Estimated by a model fitted to DFT

[surrogate r2SCAN+rVV10] Co(0001) on Pd2Si(0001) (Fe2P structure) (remark: this method has passed no lab check, and failed one on pairs that react): work of separation = 3.33 J/m²